Estimated by a model fitted to DFT

I4/m Ti5Te4(110) on C2/c Nb2O5(100) | ML-r²SCAN+rVV10 (remark: this method failed a lab check: work of separation) | work of separation W_sep 0.8 J m-2
R-3 CaSnO3(0001) on R-3 ZnSnF6(01-12) | ML-r²SCAN+rVV10 | work of separation W_sep 0.68 J m-2
Fm-3m ThN(100) on Cmcm ZrSi2(010) | ML-r²SCAN+rVV10 | work of separation W_sep 3.78 J m-2
P63/mmc Ta3AlC2(0001) deposited on C2/m GaTe(20-1) | ML-r²SCAN+rVV10 (remark: this method failed a lab check: work of separation) | work of separation W_sep 1.35 J m-2
I4/mmm Y2BiO2(001) on Fm-3m NbN(100) | ML-r²SCAN+rVV10 | work of separation W_sep 1.61 J m-2
I4/mmm In(101) deposited on P6/mmm BaAg5(0001) | ML-r²SCAN+rVV10 | work of separation W_sep 1.64 J m-2
P42/mnm RuO2(110) on P63/mmc AuSn(10-11) | ML-r²SCAN+rVV10 | work of separation W_sep 1.78 J m-2
P-6m2 WC(10-11) deposited on R-3m NaInS2(10-14) | ML-r²SCAN+rVV10 (remark: this method failed a lab check: work of separation) | work of separation W_sep 2.08 J m-2
Ir(111) on NaTaO3(120) (orthorhombic perovskite structure) | ML-r²SCAN+rVV10 (remark: this method failed a lab check: a work of adhesion's change between two substrates) | work of separation W_sep 1.03 J m-2
Pm-3m SrHg(100) deposited on I4/mmm In(110) | ML-r²SCAN+rVV10 | work of separation W_sep 1.4 J m-2
P63/mmc Nb2AlC(0001) deposited on Pm-3m VRh3(100) | ML-r²SCAN+rVV10 | work of separation W_sep 5.81 J m-2
Cmcm NiB(010) deposited on P212121 BeO2H2(001) | ML-r²SCAN+rVV10 (remark: this method failed a lab check: work of separation) | work of separation W_sep 0.32 J m-2
R-3m MoB2(10-14) deposited on Pm-3m UO3(110) | ML-r²SCAN+rVV10 (remark: this method failed a lab check: work of separation) | work of separation W_sep 1.56 J m-2
P-6m2 WN(10-10) deposited on P-421m BaSe3(100) | ML-r²SCAN+rVV10 (remark: this method failed a lab check: work of separation) | work of separation W_sep 0.45 J m-2
P4/mmm CoPt(100) deposited on P6/mmm SrAg5(0001) | ML-r²SCAN+rVV10 | work of separation W_sep 2.73 J m-2
P63/mcm Zr5Al3C(0001) deposited on Immm Sr2PdO3(001) | ML-r²SCAN+rVV10 (remark: this method failed a lab check: work of separation) | work of separation W_sep 1.84 J m-2
film of V(110) on β-silicon nitride-structured Si3N4(10−10) | ML-r²SCAN+rVV10 (remark: this method failed its lab check) | work of separation W_sep 3.71 J m-2
Fd-3m YIr2(110) deposited on P42/mnm MoO2(100) | ML-r²SCAN+rVV10 | work of separation W_sep 2.7 J m-2
Pm-3m MgPd(100) on P63mc BeO(11-20) | ML-r²SCAN+rVV10 (remark: this method failed a lab check: work of separation) | work of separation W_sep 1.46 J m-2
P63/mmc V2AlC(0001) deposited on Fm-3m PbS(111) | ML-r²SCAN+rVV10 (remark: this method failed a lab check: work of separation) | work of separation W_sep 1.97 J m-2
P-3m1 ZrTe2(0001) deposited on Fm-3m NiSi2(110) | ML-r²SCAN+rVV10 | work of separation W_sep 0.39 J m-2
Pm-3m ZrRh3(100) on Pm-3m TiIr3(111) | ML-r²SCAN+rVV10 | work of separation W_sep 4.81 J m-2
Pnma LaGaO3(001) deposited on P63/m PrBr3(10-11) | ML-r²SCAN+rVV10 | work of separation W_sep 0.79 J m-2
Pm-3m YbIn(111) deposited on Pnnm CrB4(001) | ML-r²SCAN+rVV10 | work of separation W_sep 2.75 J m-2